K2Rb5Ag3Br10 (P-421m), neutral bromine-site vacancy, Br-rich | ML-r²SCAN+rVV10 | E_form 2.96 eV
NbSb (P63/mmc), neutral antimony-site vacancy, Sb-rich | ML-DFT-r2SCAN | E_form 3.76 eV
Ni4Fe4Ti7BiO24 (R3), neutral oxygen-site vacancy, O-rich | ML-DFT-r2SCAN | E_form 4.47 eV
Ca2Nb15O32 (R-3), neutral oxygen-site vacancy, O-rich | ML-DFT-r2SCAN | E_form 5.23 eV
ScNiGe3 (Cmmm), neutral nickel-site vacancy, Ni-rich | ML-DFT-r2SCAN | E_form 1.13 eV
manganese silicon nitride (R-3m), neutral nitrogen-site vacancy, N-rich | ML-DFT-r2SCAN | E_form 2.80 eV
KNbTeO6 (Ima2), neutral oxygen-site vacancy, O-rich | ML-DFT-r2SCAN | E_form 2.33 eV
Ca4LaAsS4 (I4/m), neutral sulfur-site vacancy, S-rich | ML-r²SCAN+rVV10 | E_form 5.19 eV
BiW6Se8 (R-3), neutral tungsten-site vacancy, W-rich | ML-DFT-r2SCAN | E_form 1.74 eV
Al2Ge (Pmma), neutral germanium-site vacancy, Ge-rich | ML-DFT-r2SCAN | E_form 0.81 eV
AsCoO4 (C2/c), neutral arsenic-site vacancy, As-rich | ML-DFT-r2SCAN | E_form 8.04 eV
Sr3SbIr2O9 (P63/mmc), neutral strontium-site vacancy, Sr-rich | ML-DFT-r2SCAN | E_form 6.12 eV